Estimates for ideal, clean interfaces

| crystal | theory | remark | result |
|---|---|---|---|
| trigonal Ti6O (0001) on hexagonal ZrNi3 (10-10) | estimated r2SCAN+rVV10 | - | work per unit area to separate the interface into two free surfaces 5.18 J/m^2 |
| TiSi2 (001) [Fddd] on orthorhombic PtSi (101) | estimated r2SCAN+rVV10 | - | work per unit area to separate the interface into two free surfaces 3.25 J/m^2 |
| cubic ThN (100) on rock-salt InTe (111) | estimated r2SCAN+rVV10 | - | work per unit area to separate the interface into two free surfaces 1.71 J/m^2 |
| β-TeO3 (01-12) on monoclinic Nb2O5 (111) | estimated r2SCAN+rVV10 | - | work per unit area to separate the interface into two free surfaces 1.16 J/m^2 |
| hexagonal AlB2 (0001) on orthorhombic Rb2PtS2 (001) | estimated r2SCAN+rVV10 | this method failed a lab check: work of separation | work per unit area to separate the interface into two free surfaces 0.59 J/m^2 |
| Cmce P(010) on Fm-3m CdO(100) | estimated r2SCAN+rVV10 | - | work per unit area to separate the interface into two free surfaces 0.55 J/m^2 |
| rhombohedral MgPdF6 (01-12) on orthorhombic Gd3GaO6 (110) | estimated r2SCAN+rVV10 | - | work per unit area to separate the interface into two free surfaces 2.73 J/m^2 |
| cubic ScPd3 (110) on CsCl-type NdZn (100) | estimated r2SCAN+rVV10 | - | work per unit area to separate the interface into two free surfaces 3.38 J/m^2 |
| tetragonal Nb3Si2 (100) on rhombohedral RbDyO2 (0001) | estimated r2SCAN+rVV10 | this method failed a lab check: work of separation | work per unit area to separate the interface into two free surfaces 0.44 J/m^2 |
| body-centered tetragonal In (001) on trigonal CdAs2O6 (10-12) | estimated r2SCAN+rVV10 | this method failed a lab check: work of separation | work per unit area to separate the interface into two free surfaces 1.47 J/m^2 |
| film of CuAu (101) on BaO-terminated BaZrO3 (001) | estimated r2SCAN+rVV10 | this method failed a lab check: a work of adhesion's change between two substrates | reversible work per unit area to separate the interface into two free surfaces 0.78 J/m^2 |
| cubic CeO2 (111) on rhombohedral Al4C3 (0001) | estimated r2SCAN+rVV10 | - | work per unit area to separate the interface into two free surfaces 1.07 J/m^2 |
| orthorhombic Ir2Si (001) on WC-type ZrTe (10-11) | estimated r2SCAN+rVV10 | - | work per unit area to separate the interface into two free surfaces 3.65 J/m^2 |
| mullite-type Bi2Al4O9 (010) on perovskite YScO3 (001) | estimated r2SCAN+rVV10 | - | work per unit area to separate the interface into two free surfaces 0.75 J/m^2 |
| cubic TiW (100) [bcc (100)] on bcc Mo (100) | estimated r2SCAN+rVV10 | - | work per unit area to separate the interface into two free surfaces 7.14 J/m^2 |
| P-3m1 Ag2F(10-10) on P63/mmc InGaO3(10-12) | estimated r2SCAN+rVV10 | this method failed a lab check: work of separation | work per unit area to separate the interface into two free surfaces 1.16 J/m^2 |
| marcasite-type CuSe2 (010) on cubic ZnS (100) | estimated r2SCAN+rVV10 | this method failed a lab check: work of separation | work per unit area to separate the interface into two free surfaces 0.49 J/m^2 |
| hexagonal C (0001) on rhombohedral Sr2NBr (10-14) | estimated r2SCAN+rVV10 | this method failed a lab check: work of separation | work per unit area to separate the interface into two free surfaces 0.25 J/m^2 |
| P6222 NbSi2(0001) on P-3m1 SrMg2N2(0001) | estimated r2SCAN+rVV10 | this method failed a lab check: work of separation | work per unit area to separate the interface into two free surfaces 1.59 J/m^2 |
| tetragonal Hf2Ge (101) on body-centered tetragonal In (101) | estimated r2SCAN+rVV10 | - | work per unit area to separate the interface into two free surfaces 2.08 J/m^2 |
| cubic LaSn3 (111) on orthorhombic SrZnO2 (001) | estimated r2SCAN+rVV10 | this method failed a lab check: work of separation | work per unit area to separate the interface into two free surfaces 1.6 J/m^2 |
| rhombohedral IrF3 (01-12) on monoclinic ScAl3N4 (010) [wurtzite (11-20)] | estimated r2SCAN+rVV10 | - | work per unit area to separate the interface into two free surfaces 2.69 J/m^2 |
| trigonal SiTe2 (01-11) on cubic NiMnSb (100) | estimated r2SCAN+rVV10 | - | work per unit area to separate the interface into two free surfaces 1.9 J/m^2 |
| L10 MnPt (101) on CsCl-type ThTe (110) | estimated r2SCAN+rVV10 | - | work per unit area to separate the interface into two free surfaces 2.48 J/m^2 |